# Output of a DFT surrogate for known or invented materials (not first-principles results)

We ran ML-r²SCAN+rVV10 on the (010) Al2InSe4 surface in Pmm2 and found that its surface formation energy is 0.30 J m-2.
When the (100) RhRu63 surface in Fmm2 is calculated with ML-r²SCAN+rVV10, the surface formation energy is 3.34 J m-2.
We ran ML-r²SCAN on the (10-10) surface of Zr3BeB5 in P-62m and found that its surface formation energy is 3.29 J m-2.
When the (101) As23Te2S24Br23 surface in P1 is calculated with ML-r²SCAN+rVV10, the surface formation energy is 0.19 J m-2.